We used a machine-learned model to estimate what the named method would give for every value below; these are not calculations or measurements. Some random noise has been added.

With ML-estimated DFT (r2SCAN), the film-substrate work of separation (including relaxation, with the impurity remaining on the surface where it is more stable) for Ga₂O₃(010) (β-gallia structure) covered first with 8.0e14 atoms/cm² of aluminum and then with Au(001) (remark: not checked against measurements) is 2.45 J/m².
ML-estimated hybrid DFT (HSE06) puts the binding energy Eb for neutral pair from neutral constituents (isolated defects minus complex) for As at the O position complexed with an Au interstitial defect (As(O)–Au(i)) in anatase (titanium dioxide) at 1.37 eV.
At the ML-estimated hybrid DFT (HSE06) level, the binding energy Eb (isolated defects minus complex) for neutral defects for an interstitial Pt atom adjacent to an interstitial Zn atom in diamond cubic Si is 0.82 eV.
The predicted relaxed work of separation (cost per unit area of detaching the film, with the impurity on the more favourable face) for the Cu(111)-on-SrF₂(110) (fluorite type) interface carrying hydrogen at 1/4 monolayer coverage (remark: not checked against measurements), using ML-estimated DFT (r2SCAN), is 0.62 J/m².
Estimated association energy (positive = bound) for neutral defects for As on W's site next to interstitial Sc in 2H-WS2 (P63/mmc) (ML-estimated hybrid DFT (HSE06)): 2.0 eV.
As for the Cuᵢ–Zrᵢ complex in 2H-MoS₂, the complex binding energy for neutral pair from neutral constituents (positive if bound) with ML-estimated hybrid DFT (HSE06) comes out at 0.77 eV.
